A fitted model's guesses for possibly hypothetical materials (not calculations)

With ML-r2SCAN+rVV10, we obtain for C10H4O2Se2 in #14 a compression modulus of 13.4 GPa.

Calculations on Ba at the K position in RbKS in #62 (at the allowed chemical potentials that minimize its formation energy) with ML-r2SCAN+rVV10 with HSE06 band edges (remark: further charges may be stable) yield an E_form (EF at midgap) of -0.32 eV.

Calculations on a-Hf-Nb-Bi-O (cation ratio Hf:Nb:Bi = 72:16:12) with ML-r2SCAN with HSE06's shift (remark: a learned potential made the glass; this method failed a lab check) yield an estimated Eg (Tauc) of 4.20 eV.

With ML-r2SCAN+rVV10, we obtain for W8SnBi (110) in #107 a WF of 4.59 eV.

Calculations on NiPF5 in #2 with ML-r2SCAN+U and HSE06 yield a static relative permittivity of 5.05.

With ML-r²SCAN, we obtain for Be2PtO3 in #131 an E_f of -2.07 eV atom⁻¹.

With ML-r²SCAN, we obtain for a neutral missing S atom in Zn3SeS2 in #9 (under sulfur-rich conditions) a formation energy of 4.04 eV.

Calculations on a dilute Mn solute in Pt in Fm-3m with ML-r²SCAN yield a solution energy relative to the elemental solute of -2.15 eV.

With ML-r2SCAN with HSE06's shift, we obtain for amorphous Ge30S31Nb34Se5 (remark: a learned potential made the glass; this method failed a lab check) an estimated Eg (Tauc) of 1.94 eV.

With ML-HSE06 with spin–orbit coupling, we obtain for the junction between Zn0.4375Cd0.5625Se and Al0.25Ga0.75Sb grown on InP(001) (remark: this method failed a lab check) a conduction band offset (Al0.25Ga0.75Sb relative to Zn0.4375Cd0.5625Se) of 0.78 eV.

With ML-r²SCAN, we obtain for the SiGe (110)/C49-TiSi2 interface a γ_int of 1.39 J/m^2.

Calculations on cubic RbCl (100)/monoclinic Ta2O5 (110), fit 2 with ML-r2SCAN+rVV10 (remark: this method failed a lab check) yield a work of separation (WoS) of 0.58 J/m^2.

Calculations on hexagonal Tb (10-11)/zircon-type GdVO4 (100) with ML-r2SCAN+rVV10 (remark: this method failed a lab check) yield a work of separation (WoS) of 2.33 J/m^2.

With ML-RPBE, we obtain for Mg2Ti3 (010) in #12 a RPBE-calculated hydrogen adsorption energy ΔE_H* of -0.79 eV.

Calculations on Gd3TiO6 in #65 with ML-r2SCAN+U (remark: without LO-TO splitting) yield a maximum zone-center phonon frequency (no LO-TO splitting) of 659 1/cm.

Calculations on CsZnBP2O8 in #2 (at T = 300 K) with ML-r²SCAN yield a κ_lat without phonon-isotope scattering of 1.17 W m⁻¹ K⁻¹.

With ML-r²SCAN, we obtain for crystalline Nb3ZrN4 on a ZrO2 substrate, with 2 interfacial O atoms per nm² (remark: a learned potential made the glass) an unrelaxed Wad of 4.15 J/m^2.

Calculations on CsCdI3 (100) in #221 (from the bulk band edges) with ML-HSE06 yield an IP of 6.03 eV.

Calculations on the Ta-terminated Ta2B (001) (CuAl2 type)/Pd (111) interface with ML-r2SCAN+rVV10 (remark: this method failed a lab check) yield an interfacial cleavage energy of 5.52 J/m^2.

Calculations on CsKSe3 (0001) in #174 with ML-r²SCAN yield an IP of 3.41 eV.

Calculations on Na2CuF6 in #14 (at T = 300 K) with ML-r²SCAN yield a κ_lat without phonon-isotope scattering of 1.26 W m⁻¹ K⁻¹.

With ML-RPBE, we obtain for the (101) surface of Ba4Ge2Te5Se3 in P1 a RPBE-calculated carbon adsorption energy ΔE_C* of 4.47 eV.

With an ML model of a learned potential, we obtain for a-Si-Al-Mg-O (cation ratio Si:Al:Mg = 57:33:10) a mass per unit volume of 2.43 g/cm^3.

Calculations on the W (110)–single-layer WSi2N4 interface with ML-r2SCAN+rVV10 yield a work per unit area to rigidly separate the interface of 0.42 J/m^2.